Surrogate-model predictions

| Compound | Theory | Remark | Work of interfacial separation [J/m^2] |
|---|---|---|---|
| orthorhombic Sr2Sn(100) with a hcp osmium(10-11) overlayer | ML-estimated r2SCAN+rVV10 | this method failed a lab check: work of separation | 2.11 |
| Cmcm Fe3Al2Si4(021) on Fm-3m HfC(100) | ML-estimated r2SCAN+rVV10 | - | 2.68 |